Machine-learning estimates, not calculations

| formula | symmetry | case | method | remark | result |
|---|---|---|---|---|---|
| low quartz (SiO2) | - | C atom occupying a Si site paired with Cd in place of one Si atom | ML-predicted HSE06 | - | binding energy (positive if they attract) (Fermi level at the valence band's top) 0.9 eV |
| w-AlN | - | Hf on Al's site next to K on Al's site | ML-estimated HSE06 | shallow levels aren't counted | location of ε(+1/0) above the valence band edge 1.27 eV |
| o-HfO2 | Pca21 | C replacing a Hf atom next to In at a Hf site | ML-predicted HSE06 | - | binding energy of the pair in charge state -8 -0.05 eV |
| α-Al2O3 | - | Re interstitial in the +3 charge state | surrogate r2SCAN | - | migration barrier 4.11 eV |
| bixbyite In2O3 | - | Mo interstitial in the +2 charge state | ML-r2SCAN | - | migration barrier 1.66 eV |
| SiC | P63mc | Bi_C with a neighbouring V_C [-2], 4H | ML-estimated HSE06 | - | migration enthalpy 4.14 eV |
| tetragonal SnO | - | N on O's site next to P on O's site | estimated HSE06 | - | binding energy (attraction positive) for N_O(-1) + P_O(-1) + h⁺ → N_O–P_O(-1) 0.27 eV |
| hexagonal GaN | - | substitutional arsenic on the gallium sublattice beside substitutional arsenic on the gallium sublattice | ML-HSE06 | - | binding energy for As_Ga(+2) + As_Ga(+2) → As_Ga–As_Ga(+4) -1.78 eV |